Values estimated by a neural network for real and hypothetical materials:

| Compound | Space group | Functional | Result |
|---|---|---|---|
| Pu3Co2Au7 | Cmmm | ML-r²SCAN | ωp 2.39 eV |
| NiFeRu2 | P4/mmm | ML-r²SCAN | formation energy 0.11 eV per atom |